Estimates, from a fitted model

# ML-estimated volume per atom [Å^3]
praseodymium gold oxide (Pr3AuO6) 15.1
cesium nickel mercury chloride (Cs4NiHg3Cl12) 30
barium lanthanum bismuth oxide (BaLaBiO4) 17.7
vanadium boride (V5B6) 8.8
AlGeAgS4 22
Rb2HgC4O4 17.4
TaWCl5 25
Ca3Y3(Pb3O7)2 16.2